Crystal & Space group & Theory & Result \\
\hline
Ba$_{6}$SeTe$_{5}$ & C2/m, monoclinic & ML-r2SCAN+rVV10 & distance to the next valence band 0.000 eV \\
CaHgBi$_{4}$ & Pm, monoclinic & ML-r2SCAN+rVV10 & formation energy with spin-orbit coupling -0.23 eV/atom \\
Ca4Bi2O & I4/mmm & ML-r2SCAN+rVV10 & vibrational free energy (50 K) 29.0 meV/atom \\
CaH$_{2}$C$_{7}$N$_{6}$O$_{2}$ & P2$_{1}$/c, monoclinic & ML-r2SCAN & density 1.80 g/cm³ \\